Estimates for ideal, clean interfaces

ML-r2SCAN+rVV10 predicts that Pd(111) on MgGa2O4(001) (spinel structure) (remark: this method failed a lab check: a work of adhesion's change between two substrates) has an ideal work of separation (W_sep) of 1.15 J/m^2.

ML-r2SCAN+rVV10 gives Ni3N(0001) on ThCu2P2(0001) (remark: this method failed a lab check: work of separation) a separation work of 2.79 J/m^2.

ML-r2SCAN+rVV10 gives Y2C(0001) on ZrSi2(001) a separation work of 2.42 J/m^2.

ML-r2SCAN+rVV10 gives CoSi(110) on Nb(100) a separation work of 4.26 J/m^2.

ML-r2SCAN+rVV10 predicts that Pm-3m YZn(110) on P21/m ZrS3(001) (remark: this method failed a lab check: work of separation) has a separation work of 2.36 J/m^2.

ML-r2SCAN+rVV10 gives Co2Si(101) on In2Si2O7(010) (remark: this method failed a lab check: work of separation) a separation work of 2.68 J/m^2.

ML-r2SCAN+rVV10 gives WB(001) on Cs2PtCl6(100) (remark: this method failed a lab check: work of separation) a separation work of 0.23 J/m^2.

ML-r2SCAN+rVV10 predicts that YAg(111) on TaRu(101) has a separation work of 3.02 J/m^2.

ML-r2SCAN+rVV10 gives Pd3S(001) on Sc3InN(110) a separation work of 3.92 J/m^2.

ML-r2SCAN+rVV10 predicts that SrS(100) on RuSe2(100) has a separation work of 0.67 J/m^2.

ML-r2SCAN+rVV10 predicts that LaMg2(110) on Fe4N(110) has a separation work of 2.5 J/m^2.

ML-r2SCAN+rVV10 predicts that the interface between Ir(001) and Si3N4(0001) (α-silicon nitride type) (remark: this method failed its lab check) has an ideal work of separation (W_sep) of 2.31 J/m^2.